Rough figures, taken from calculations and perturbed at random

HfO2 (Pca21), Sr on Hf's site next to a vacancy of O by approximate HSE06 => (2-/4-) defect level above the top of the valence band 5.33 eV